Rough figures, taken from calculations and perturbed at random.

Approximate DFT-r2SCAN puts the ΔG_seg at grain boundaries for Ti in Ni at 900 K at -0.33 eV.
What does approximate DFT-r2SCAN give for the ΔG_seg at grain boundaries of Ta solute in W at 650 K? about -0.10 eV.
The entry for Y solute in Co at 450 K records the approximate DFT-r2SCAN ΔG_seg at grain boundaries as -2.3 eV.
The approximate DFT-r2SCAN value of the ΔG_seg at grain boundaries for Al in Mo at 650 K is about -0.19 eV.
Next is Mn in Ti at 400 K, where approximate DFT-r2SCAN puts the ΔG_seg at grain boundaries at about -0.1 eV.
The value we adopt for the approximate DFT-r2SCAN ΔG_seg at grain boundaries of Hg in Pt at 500 K is about -0.3 eV.
Q: What is the approximate DFT-r2SCAN ΔG_seg at grain boundaries for Pd solute in Ta at 600 K? A: -0.58 eV.
For the ΔG_seg at grain boundaries of B in Co at 700 K, approximate DFT-r2SCAN yields about -2.03 eV.
